crystal	space group	case	functional	remark	result
non-crystalline Si0.61Ba0.26La0.13O1.303N0.248	-	-	ML-r2SCAN+rVV10	a learned potential made the glass	density 4.08 g/cm³
Al6Co2BeO12	#166	(10-14) slab, from the bulk band edges	ML-r2SCAN+U	-	ionization potential 5.92 eV
non-crystalline 88.8ZrO2-9.2SiO2-2La2O3 (mol%)	-	-	ML-r2SCAN+rVV10	a learned potential made the glass	Young's modulus 131 GPa
Zn2Ni3B	#12	(20-1) slab	ML-r2SCAN	-	surface energy 1.72 J/m2
Hf2ScLaN4	#12	(201) slab	ML-RPBE	-	adsorption energy of N by RPBE 0.20 eV
Pt2Ga3/BeTe (001) interface	-	-	ML-r2SCAN with HSE06 band edges	this method failed a lab check	electron barrier 1.76 eV
film of cubic CaF2 (110) on tetragonal AgAlSe2 (103)	-	-	ML-r2SCAN+rVV10	this method failed a lab check	work of separation 0.70 J/m²
Ru	#194	dilute Ca impurity	ML-r2SCAN	-	heat of solution from its element 2.90 eV
Lu3Sc2InS9	R3	-	ML-r2SCAN+rVV10	without LO-TO splitting	highest zone-center phonon 350 cm-1
Tl2Hg7	#162	-	ML-r2SCAN+rVV10	-	shear modulus 4.85 GPa
SnZnGe2O6	#15	-	ML-r2SCAN	-	bulk modulus 50.7 GPa
InCsCdTe	#160	-	ML-r2SCAN and r2SCAN+rVV10	-	electronic permittivity 9.1